Within ML-r2SCAN, a neutral vacant barium site in neodymium barium bromide Nd6Ba5Br (C2/m) (Ba-rich) is found to have a formation energy E_f of 1.06 eV.
Within ML-HSE06 with spin–orbit coupling, GaSb/CdSe, (001) orientation, at the in-plane lattice constant of GaSb (remark: this method failed a lab check) is found to have a CBO (CdSe relative to GaSb) of -0.64 eV.